Rough figures, taken from calculations and perturbed at random

We ran approximate HSE on F_C-P_C in 4H-SiC [No. 186] (remark: F_C–P_C(+4) may not be converged) and found that its transition level below conduction band (+4/+2) is 3.03 eV.